Surrogate-model predictions

formula  functional  remark  work of separation [J/m²]
Im-3m Li(110) on P63/mmc NiSb(0001)  ML-estimated r2SCAN+rVV10  -  2.32
ScAl$_{3}$(110) (Pm-3m) on a ZrO$_{2}$(100) (P4$_{2}$/nmc) substrate  ML-estimated r2SCAN+rVV10  this method failed a lab check: work of separation  1.59
CuTe(001) (Pmmn) on a Si(111) (Fd-3m) substrate  ML-estimated r2SCAN+rVV10  this method failed a lab check: work of separation  1.03
Pt$_{3}$Ge$_{2}$(001) (Pnma) on a SrSn$_{2}$As$_{2}$(0001) (R-3m) substrate  ML-estimated r2SCAN+rVV10  -  0.8